However they are worded, all statements below give machine-learned estimates of the named method's results, not calculations or measurements. Some random noise has been added.

Next is a film of Mo(110) on ζ-Fe2N-type Mo2C(101) with 8.3e14 H atoms per square centimetre at the interface (remark: this method has passed no lab check, and failed one on pairs that react), where ML-predicted r2SCAN+rVV10 puts the relaxed work of separation at 3.7 J/m2.
Note on the nearest-neighbour pair of As on the O sublattice and one Fe atom in an interstitial position in β-Ga2O3: binding energy (drop in energy from two distant neutral defects to one neutral pair) with ML-predicted HSE06 is 1.8 eV.
If you need the relaxed adhesion energy (work per area to split the interface, minimized over which surface keeps the impurity) for a film of Sb(0001) on Sr2TiO4(001) (K2NiF4 structure) with 3/4 ML of C at the interface (remark: this method failed a lab check: a work of adhesion's change between two substrates), ML-predicted r2SCAN+rVV10 gives 0.6 J/m2.
For reference, the ML-predicted r2SCAN relaxed work of separation for the TiN(001)/V2C(110) (ζ-Fe2N structure) interface with H at an areal density of 11.0 nm^-2 (remark: not checked against measurements) is 1.2 J/m2.
Going by ML-predicted r2SCAN, the relaxed separation work (lower of the values for leaving the impurity on the film or on the substrate) for the Cr(110)/matlockite-type LaOBr(001) boundary decorated with 3.9 H atoms per square nanometre (remark: not checked against measurements) should be 0.3 J/m2.
The ML-predicted r2SCAN prediction for the best-site segregation energy (interface minus semiconductor interior) of a single S interstitial at the interface of Si(001) with an overlayer of Lu (remark: an idealized interface) is -5.1 eV.
For the total binding energy of a monovacancy with one N and one S substituted in its first shell in Ge (Fd-3m) (remark: all defects neutral), ML-predicted HSE06 yields about 3.5 eV.
This section concerns a defect pair in ZnO with Si at a site normally held by O next to the Bi_Zn substitutional defect, whose pair dissociation energy (energy needed to split the neutral pair into isolated neutral defects) in ML-predicted HSE06 is 1.8 eV.
The neutral binding energy (referenced to the two isolated neutral defects, positive if pairing is favoured) for P occupying one N site paired with Ta on the B sublattice at nearest-neighbour distance in cubic BN, according to ML-predicted HSE06, is about -0.5 eV.
System: Ru substituting for Ga directly beside P at a site normally held by As in GaAs (F-43m) (remark: all defects neutral); functional: ML-predicted HSE06; defect-defect binding energy: 0.3 eV.
